Please note that all values here are machine-learned estimates of the indicated method's results, not actual calculations or measurements. Some random noise has been added.

For reference, the ML-estimated r2SCAN relaxed work of separation (cost per unit area of detaching the film, with the impurity on the more favourable face) for the NiAl(110)/Ni<sub>2</sub>Si(210) stack with O at 11.3 atoms per nm² between the layers (remark: not checked against measurements) is 0.37 J m⁻².
Our ML-estimated r2SCAN estimate of the work of adhesion (energy per area to part the interface into relaxed surfaces, leaving the impurity where the energy is lower) for a layer of RuAl(110) on a substrate of Sr-ended SrHfO<sub>3</sub>(101) with P at 0.90 monolayer coverage sandwiched between them (remark: not checked against measurements) is 0.5 J m⁻².
The ML-estimated r2SCAN value of the relaxed work of separation (impurity left on the energetically preferred surface) for Ir(111)/YTaO<sub>4</sub>(010) with Cl at a coverage of 0.31 ML between film and substrate (remark: not checked against measurements) is 0.1 J m⁻².
The ML-estimated r2SCAN functional places the relaxed film-substrate work of separation for the Pb(001)/LiNbO<sub>3</sub>(11-20) boundary decorated with H at a coverage of 1.14 ML (remark: not checked against measurements) at 0.1 J m⁻².
In this work, the work of separation for a layer of Ir(111) on a substrate of OsO<sub>2</sub>(110) with B at a dose of 6.6e14 cm^-2 sandwiched between them (remark: this method has passed no lab check, and failed one on pairs that react) at the ML-estimated r2SCAN+rVV10 level is about 3.33 J m⁻².
For the work of adhesion (energy per area to part the interface into relaxed surfaces, leaving the impurity where the energy is lower) of Ag(111) on α-cristobalite-structured SiO<sub>2</sub>(101) with F at a dose of 1.1e15 cm^-2 between them (remark: this method failed a lab check: a work of adhesion's change between two substrates), ML-estimated r2SCAN+rVV10 yields about 0.91 J m⁻².
